Estimates, from a fitted model

# ML-estimated energy gap [eV]; ML-estimated thermal conductivity [W/(m K)]
YVMo₂O₈, 1.2, 2.9
Tl₂Sn(TeSe₃)₂, 1.1, 0.43
CuSb0.2Bi0.8O2, 1.8, 1.1
Cs₂LiTiF₆, 3.1, 1.0
InP0.89Sb0.11, 1.1, 13
Fe₀.₃₉Co₀.₆₁Sb₂S₄, 0.8, 1.2
VZnKO₄ (#62), 3.3, 1.9
Rb₀.₈₅Cs₀.₁₅AsSe₂, 1.8, 0.70